Rough figures, taken from calculations and perturbed at random

* o-hafnium oxide [No. 29], Si-F pair (SiHf–FO): approximate hybrid DFT (HSE06) (remark: some electrons of F_O–Si_Hf(-3) may be the host's own; some electrons of F_O–Si_Hf(-5) may be the host's own; F_O–Si_Hf(-5) may not be converged; the host may rearrange around F_O–Si_Hf(-5)) transition level (3-/5-) above E$_v$ 5.35 eV
* c-silicon, Sb-P pair (SbSi–PSi): approximate hybrid DFT (HSE06) double donor level (2+/+) above E$_v$ 1.23 eV